Read every value below as a machine-learned estimate of what the stated method would give, not as a calculation or measurement. Some random noise has been added.

In the ML-HSE06 description of zinc-blende CdTe with an empty Cd lattice site sitting right next to the Si_Cd substitutional defect, the binding energy (separated minus paired, all defects neutral) is 2.0 eV.
Based on ML-HSE06, the neutral-state binding energy for W at an interstitial site directly beside the F_i defect in SiGe is estimated at 1.2 eV.
The entry for Nb(110) on rock salt-type HfN(110) with 0.18 ML of Cl trapped beneath the film (remark: not checked against measurements) records the ML-r2SCAN relaxed film-substrate work of separation as about 1.74 J/m².
In this work, the pairwise binding energy for Sr substituting for Si adjacent to one Pt atom in place of a host Si atom in Si (remark: all defects neutral) at the ML-HSE06 level is 1.91 eV.
Applied to Ag(111) on tugarinovite-type MoO2(-101) with 1.0e15 Cl atoms per square centimetre between them (remark: this method has passed no lab check, and failed one on pairs that react), ML-r2SCAN+rVV10 gives the relaxed separation work (lower of the values for leaving the impurity on the film or on the substrate) as 1.16 J/m2.
For the binding energy for the N_Si substitutional defect adjacent to the F_Ge substitutional defect in SiGe, ordered as zinc blende (the real alloy is random) (remark: all defects neutral), the ML-HSE06 value is about 1.9 eV.
For the complex binding energy (sum of the two neutral formation energies minus that of the neutral pair) for an extra Hf atom between lattice sites as a nearest neighbour of the H_Si substitutional defect in SiGe (F-43m), the ML-HSE06 value is 2.6 eV.
Note that the ML-HSE06 interstitial trapping energy for the Hf_i defect attached to a vacancy with one As on neighbouring lattice sites in Si (Fd-3m) (remark: all defects neutral) is 3.6 eV.
Property: pair dissociation energy (energy needed to split the neutral pair into isolated neutral defects); system: the Nb interstitial and a substitutional Zr atom on neighbouring sites in Ge; ML-HSE06 value: 1.9 eV.
Modelling a single Na interstitial as a nearest neighbour of a vacant Te site in zinc-blende ZnTe (remark: all defects neutral) with ML-HSE06, one finds that the defect-pair binding energy is about 1.37 eV.
Result for a single Ti interstitial sitting between the Pb film and the SiGe(110) surface (remark: an idealized interface), ML-r2SCAN level, segregation energy per atom (most stable interface position minus a position inside the semiconductor): about -1.2 eV.
With exchange and correlation described by ML-r2SCAN, the interfacial work of separation for a film of Pt(001) on ZnO(10-10) (wurtzite structure) with S impurities at 7.2e14 cm⁻² at the interface (remark: not checked against measurements) is 0.3 J/m2.
In the ML-HSE06 description of the nearest-neighbour configuration of Sr at a site normally held by Si and substitutional Ag in silicon, the association energy (energy released on pairing, with all species neutral) is 2.0 eV.
Turning to a defect pair in bulk hexagonal BN with a single Zn atom replacing B next to an interstitial Ag atom, the ML-HSE06 complex binding energy (sum of the two neutral formation energies minus that of the neutral pair) amounts to 5.3 eV.
With exchange and correlation described by ML-HSE06, the binding energy (neutral pair relative to its separate neutral parts, positive if bound) for a single Cl interstitial and the Ni interstitial side by side in germanium is about 0.3 eV.
